Machine-learning estimates, not calculations

Within ML-r2SCAN+rVV10, Rh(100) (Fm-3m) with a Co<sub>2</sub>B(101) (I4/mcm) overlayer is found to have a work of separation of 4.8 J/m².

Within ML-r2SCAN+rVV10, SrHg(111) (Pm-3m) with a Co<sub>2</sub>FeAl(110) (Fm-3m) overlayer is found to have a work of separation of 2 J/m².

Pnma PtSi(101) on R-3m Bi4Se3(0001) was studied in ML-r2SCAN+rVV10, where its work of separation equals 1.1 J/m².

SbI<sub>3</sub>(0001) (R-3) with a Tc(0001) (P6<sub>3</sub>/mmc) overlayer was studied in ML-r2SCAN+rVV10 (remark: this method failed a lab check: work of separation), where its work of separation equals 1.2 J/m².

I4/mcm CuAl2(110) on I-43d Y2C3(110) was studied in ML-r2SCAN+rVV10, where its work of separation equals 2.2 J/m².

LiBr(100) (Fm-3m) with a GaN(11-20) (P6<sub>3</sub>mc) overlayer was studied in ML-r2SCAN+rVV10, where its work of separation equals 1.2 J/m².

Within ML-r2SCAN+rVV10, I4/mmm ZrH2(101) on Cmcm Zr3AlN(021) is found to have a work of separation of 2.9 J/m².

Hf<sub>2</sub>Te(100) (C2/m) with a Ti<sub>3</sub>Al(0001) (P6<sub>3</sub>/mmc) overlayer was studied in ML-r2SCAN+rVV10, where its work of separation equals 2.6 J/m².